Estimates, from a fitted model

For each compound: ML-estimated a lattice parameter [Å]; ML-estimated shear modulus [GPa]
Nd3FeTe7Ga (P63), 11.0 21.4
CeMg2Sn2 (P4/mmm), 4.55 26.7
YbK<sub>3</sub>V<sub>2</sub>S<sub>8</sub> (P-3m1), 7.9 10.6
cubic Rb2NaNdBr6 (rubidium sodium neodymium bromide) (Fm-3m, no. 225), 11.0 8.1
K3NiCl5 (I4/mcm), 8.3 8.3
Ho3MnGa24Cu8 (Pm-3m), 8.0 48.8
TlP (Pm-3m), 4.83 24.0
Sr3ScLa3O9 (R-3), 7.4 58